| Crystal | Space group | Theory | Result |
|---|---|---|---|
| Hf₁₈In₂Co₂Si₄Pd | P6₃/mmc | ML-r2SCAN | electronic density of states N(EF) with SO coupling 0.76 per eV per atom |
| Al₂GaTi₃ | P4/mmm | ML-r2SCAN | longitudinal speed of sound 7.03 km/s |